Output of a DFT surrogate (not simulated directly):

Crystal	Space group	Case	Method	Remark	(-/0) thermodynamic transition level above the valence band edge [eV]
Ag2 Al1 B1 S4	I-4	S vacancy defect (VS)	ML-DFT-HSE06	further charges may be stable	2.53